Q: What does ML-r2SCAN meta-GGA give for orthorhombic BeGeN2 (Pna21)?
A: The cohesive energy is 5.08 eV/atom.

Task: estimate the ML-r2SCAN+rVV10 result for X1-Lu2SiO5.
Answer: cohesive energy 7.14 eV/atom